Within ML-r2SCAN+rVV10, Pm-3m BaMoO3(100) on Fm-3m Rh(111) (remark: this method failed a lab check) is found to have a work of separation of 2.7 J/m². Within ML-r2SCAN+rVV10, cubic BP (110) with a cubic Ag<sub>2</sub>O (110) overlayer (remark: this method failed a lab check) is found to have a work of separation of 1.9 J/m².